Machine-learning estimates, not calculations

diamond-cubic Ge (space group Fd-3m), Te substituting for Ge and an interstitial O atom side by side
functional: ML-estimated HSE06
binding energy (positive if they attract) (Te_Ge(+2) + O_i(0) → Te_Ge–O_i(+2)): 0.11 eV

zinc-blende ZnTe, Cl on the Te sublattice and the H interstitial side by side
functional: ML-estimated HSE06
complex binding energy, Cl_Te(+1) + H_i(-1) → Cl_Te–H_i(0): 1.1 eV

BN (space group F-43m), C replacing a N atom next to Y on the B site
functional: ML-estimated HSE06
binding energy (positive if they attract) (C_N(0) + Y_B(0) → C_N–Y_B(0)): 0.69 eV

wurtzite GaN, C substituting for Ga next to a Ga interstitial
functional: ML-HSE06
binding energy for all-neutral constituents: 4.29 eV